Rb4Ba2Tb10In5Bi7 (Cm) was studied in ML-r2SCAN+rVV10, where its rms band velocity at the Fermi level equals 2.63 ×10⁵ m/s.
intermetallic La3Mn4PdRh4 (No. 26) was studied in ML-r²SCAN, where its rms band velocity at the Fermi level equals 2.49 ×10⁵ m/s.
intermetallic MnRu4Al3 (No. 47) was studied in ML-r²SCAN, where its rms band velocity at the Fermi level equals 3.89 ×10⁵ m/s.
intermetallic Sc4Cu2AgZn (No. 123) was studied in ML-r²SCAN, where its rms band velocity at the Fermi level equals 4.80 ×10⁵ m/s.
Within ML-r²SCAN, W5Sb4 (tungsten antimonide) (No. 87) is found to have an rms band velocity at the Fermi level of 4.17 ×10⁵ m/s.
Y6Mg5GaCu9Ir13 (No. 115) was studied in ML-r²SCAN, where its rms band velocity at the Fermi level equals 3.52 ×10⁵ m/s.
Within ML-r²SCAN, intermetallic BaCaMgAg (No. 216) is found to have an rms band velocity at the Fermi level of 4.60 ×10⁵ m/s.
intermetallic Sc2CuSn2 (No. 12) was studied in ML-r²SCAN, where its rms band velocity at the Fermi level equals 3.28 ×10⁵ m/s.
intermetallic Y3LaAl8 (No. 160) was studied in ML-r²SCAN, where its rms band velocity at the Fermi level equals 3.54 ×10⁵ m/s.
Within ML-r²SCAN, GaGe (gallium germanide) (No. 44) is found to have an rms band velocity at the Fermi level of 11.0 ×10⁵ m/s.
intermetallic Sr4Pd3Al (No. 25) was studied in ML-r²SCAN, where its rms band velocity at the Fermi level equals 4.73 ×10⁵ m/s.
Within ML-r²SCAN, Sr3CaAg6Ge6Pd2Rh2 (No. 1) is found to have an rms band velocity at the Fermi level of 4.83 ×10⁵ m/s.